Machine-learning estimates for real and hypothetical materials

We ran ML-r2SCAN on a (102) slab of tetragonal MgGeAs2 (space group P4_12_12) and found that its ionisation energy is 5.2 eV.
When the (001) surface of K4LiVWO4F8 (space group P21/m) is calculated with ML-r2SCAN+rVV10, the ionisation energy is 6.5 eV.
When the (010) surface of OsIrSnP7 (space group Pc) is calculated with ML-r2SCAN, the ionisation energy is 5.2 eV.
We ran ML-r2SCAN+rVV10 on a (0001) slab of rhombohedral YNaTe2 (space group R-3m) and found that its ionisation energy is 3.3 eV.
When a (110) slab of tetragonal Mg2SiO4 (space group I-42d) is calculated with ML-r2SCAN, the ionisation energy is 7.4 eV.
We ran ML-r2SCAN on a (130) slab of orthorhombic SrMg2O3 (space group Immm) and found that its ionisation energy is 4.2 eV.
When a (311) slab of cubic BiLiRb2F6 (space group Fm-3m) is calculated with ML-r2SCAN, the ionisation energy is 6.0 eV.
When the (112) surface of Zn4TeS3 (space group I-42m) is calculated with ML-r2SCAN, the ionisation energy is 6.0 eV.
We ran ML-r2SCAN on a (001) slab of monoclinic PdLuNaO3 (space group C2/m) and found that its ionisation energy is 3.2 eV.
We ran ML-r2SCAN+rVV10 on a (120) slab of tetragonal Be4ZnSSe4 (space group I-4) and found that its ionisation energy is 6.3 eV.
We ran ML-r2SCAN on a (001) slab of orthorhombic Ca2Li3Cl7 (space group Pbcn) and found that its ionisation energy is 7.8 eV.
We ran ML-r2SCAN+rVV10 on the (101) surface of Ag2Ga2Te3Se (space group C2) and found that its ionisation energy is 5.4 eV.